# Machine-learning estimates (not simulated directly)

ML-r²SCAN+rVV10 run on Cd3MnTe4 [P-4m2], neutral Mn vacancy, Mn-rich finished: defect formation energy = 2.84 eV
ML-DFT-r2SCAN run on K2Cu2ThTe4 [C2/m], neutral missing Cu atom, Cu-rich growth conditions finished: defect formation energy = 0.28 eV